Task: estimate the ML-r2SCAN+U and HSE06 result for triclinic Sr2UMn2AlO9 [P1, no. 1].
Answer: low-frequency dielectric constant 19.3

Q: What does ML-DFT-r2SCAN give for tetragonal La2Cu4AuGe3 [P-4m2, no. 115]?
A: The bulk modulus is 104 GPa.

Task: estimate the ML-DFT-r2SCAN result for orthorhombic MgMn3Ru2C4 [Pnma, no. 62].
Answer: electrical resistivity at 300 K 72 μΩ·cm

Q: What does ML-r2SCAN+rVV10 give for Ni(111)/single-layer WSe2?
A: The W_ad (unrelaxed) is 1.07 J m-2.